Estimates for ideal, clean interfaces

ML-r²SCAN+rVV10 run on Cd (0001) (P63/mmc) with a BaAg2 (011) (Imma) overlayer finished: work of separation (WoS) = 1.1 J/m^2
ML-r²SCAN+rVV10 run on Zr3Al3C5 (0001) (P63/mmc) with a Rh (111) (Fm-3m) overlayer finished: work of separation (WoS) = 4.2 J/m^2
ML-r²SCAN+rVV10 run on Fe (110)–quartz-structured SiO2 (0001) interface (remark: this method failed a lab check: a work of adhesion's change between two substrates) finished: interfacial cleavage energy = 0.37 J/m^2
ML-r²SCAN+rVV10 run on P4/mmm FePd(101) on P6222 NbSi2(0001) finished: work of separation (WoS) = 3.81 J/m^2
ML-r²SCAN+rVV10 run on P4132 Mo3Al2C(100) on Fm-3m Ir(100) finished: work of separation (WoS) = 5.24 J/m^2
ML-r²SCAN+rVV10 run on AgScSe2 (10-10) (P-3m1) with a Ti5Si4 (100) (P41212) overlayer (remark: this method failed a lab check: work of separation) finished: work of separation (WoS) = 2.21 J/m^2
ML-r²SCAN+rVV10 run on SiO2 (110) (I-42d) with a Cd2GeAs4 (001) (Pnma) overlayer finished: work of separation (WoS) = 1.03 J/m^2
ML-r²SCAN+rVV10 run on La2Zr2O7 (110) (Fd-3m) with an AlN (10-10) (P63mc) overlayer finished: work of separation (WoS) = 1.29 J/m^2